glassy cobalt-boron-nitrogen (39 at.% Co, 6 at.% B and 55 at.% N) by ML-r2SCAN meta-GGA (remark: a learned potential made the glass) → energy of formation 0.09 eV/atom